Na2MnTe2 in Ibam by ML-HSE → predicted band gap with SOC 2.7 eV
Gd2CaK7B15O30 in R32 by ML-r²SCAN → cohesive energy per atom 6.3 eV/atom
Ga4Pb2SiO10 in Fdd2 by ML-r2SCAN+SOC → spin-splitting strength α in the conduction band 0.296 eV Å
SnAlAu4 in F-43m by ML-r²SCAN → reflectance at 650 nm 67 %
rhombohedral KDyS2(10-14) contacted by cubic ScAs(100) by ML-r2SCAN+rVV10 with HSE06 band edges (remark: this method failed a lab check; 4f levels left out) → p-type SBH 2.0 eV
Al4Ge2O8(OH)Cl3 in Pc by ML-r²SCAN → spacing of the two lowest CBs 0.8 eV
Cs3Ba2PaS6 in C2/m by ML-r2SCAN+rVV10 → DFT+SOC formation energy -2.0 eV/atom
PuCo5Ca24O36 in P-3 by ML-r2SCAN+U → energy advantage of parallel spin alignment over the best alternative arrangement 1 meV per magnetic atom
AlPtZr in P-62m by ML-r²SCAN → Young's modulus (Y) 152 GPa
Ni5MnTi2Dy2Sb4 in C2 by ML-r²SCAN → maximum ρλ over the transport axes 128 ×10⁻¹⁶ Ω m²
Ga2RhSc2 in C2/m by ML-r²SCAN → unscreened free-electron (Drude) plasma energy 3.1 eV
Sr8Hf3Co4P6Pb2 in P4/mmm by ML-r²SCAN → interband contribution to ε2 at 1.25 eV 11
SiPtGa5 in P4/mmm by ML-r²SCAN → αs (opaque sample) 25 %
ordered In0.25Al0.75As in Pnma, substitutional Fe impurity at the Al site, in the growth limit that most favours this defect by ML-r2SCAN with HSE06 band edges (remark: further charges may be stable) → defect formation energy at the valence band maximum (q = +1) 1.2 eV
C6H4F3N in P2_12_12_1 by ML-r²SCAN → longitudinal sound velocity 3.3 km s⁻¹
Ga5Mn3Y2 in Ibam by ML-r²SCAN → σ_abs/V for a small spherical nanoparticle in water at λ = 400–700 nm 15 μm²/μm³